Neither calculated nor measured, every value below is a machine-learned model's estimate of what the named method would find. Some random noise has been added.

As for the Y(0001)/TaN(10-11) (ε-TaN type) interface after the addition of 1.42 ML of N (remark: not checked against measurements), the relaxed work of separation (impurity left on the energetically preferred surface) with ML-estimated DFT (r2SCAN) comes out at 1.6 J m-2.
For a system consisting of the Mo(110)/FeSi-structured CoSi(110) stack with S impurities at 8.6e14 cm⁻² between the layers (remark: this method has passed no lab check, and failed one on pairs that react), the ML-estimated r²SCAN+rVV10 relaxed adhesion energy (work per area to split the interface, minimized over which surface keeps the impurity) is 0.5 J m-2.
Q: What is the ML-estimated hybrid DFT (HSE06) attachment energy (one extra neutral interstitial joining a neutral cluster, positive if bound) for the Au_i defect held at the vacancy-centred P2V cluster in diamond-cubic Ge (Fd-3m)? A: about 4.1 eV.
Result for the Os(0001)/Co2Si-structured Ni2Si(210) interface after the addition of 1.4e15 atoms/cm² of Cl (remark: this method has passed no lab check, and failed one on pairs that react), ML-estimated r²SCAN+rVV10 level, relaxed separation work: 1.89 J m-2.
The predicted bulk-to-interface segregation energy for P occupying one Si site at the Si(111) face beneath a layer of YGa2 (remark: an idealized interface), using ML-estimated DFT (r2SCAN), is -0.6 eV.
